Machine-learning estimates for possibly hypothetical materials

## gallium oxide (11−20) (corundum type) with a zinc(0001) overlayer
ML-r²SCAN+rVV10 results
remark: this method failed a lab check
contact angle: 85 degrees

## Os(0001) on NaTaO3(010) (orthorhombic perovskite structure)
ML-r²SCAN+rVV10 results
remark: this method failed a lab check
contact angle: 142 degrees

## Si-terminated W5Si3-type pentamolybdenum trisilicide (110) with a barium(110) overlayer
ML-r²SCAN+rVV10 results
remark: this method failed a lab check
contact angle: 0 degrees

## rhombohedral oxyfluoride-type yttrium oxyfluoride (0001) with a CuZn(110) overlayer
ML-r²SCAN+rVV10 results
remark: this method failed a lab check
contact angle: 140 degrees

## monazite-type lanthanum phosphate (001) with a potassium(110) overlayer
ML-r²SCAN+rVV10 results
remark: this method failed a lab check
contact angle: 4 degrees

## N-terminated tantalum nitride (0001) (tungsten carbide type) with a tungsten(110) overlayer
ML-r²SCAN+rVV10 results
remark: this method failed a lab check
contact angle: 58 degrees

## K2NiF4-type strontium orthotitanate (001) with a niobium(110) overlayer
ML-r²SCAN+rVV10 results
remark: this method failed a lab check
contact angle: 116 degrees

## orthorhombic perovskite-type lanthanum indate (001) with a tungsten(110) overlayer
ML-r²SCAN+rVV10 results
remark: this method failed a lab check
contact angle: 106 degrees

## Fe2P-type palladium silicide (0001) with a lanthanum(001) overlayer
ML-r²SCAN+rVV10 results
remark: this method failed a lab check
contact angle: 1 degrees

## molybdenum disilicide-type tungsten disilicide (110) with a thallium(0001) overlayer
ML-r²SCAN+rVV10 results
remark: this method failed a lab check
contact angle: 0 degrees

## MnP-type palladium monosilicide (011) with a silver(111) overlayer
ML-r²SCAN+rVV10 results
remark: this method failed a lab check
contact angle: 42 degrees

## orthorhombic perovskite-type lanthanum gallate (010) with a platinum(001) overlayer
ML-r²SCAN+rVV10 results
remark: this method failed a lab check
contact angle: 100 degrees

## AgMg(110) on SrO-ended SrTiO3(001) (cubic perovskite structure)
ML-r²SCAN+rVV10 results
remark: this method failed a lab check
contact angle: 102 degrees

## Co(0001) on Pd2Si(0001) (Fe2P structure)
ML-r²SCAN+rVV10 results
remark: this method failed a lab check
contact angle: 75 degrees

## zircon-type yttrium orthovanadate (100) with a rhodium(001) overlayer
ML-r²SCAN+rVV10 results
remark: this method failed a lab check
contact angle: 129 degrees

## O-terminated delafossite-type PdCoO2(0001) with an indium(101) overlayer
ML-r²SCAN+rVV10 results
remark: this method failed a lab check
contact angle: 0 degrees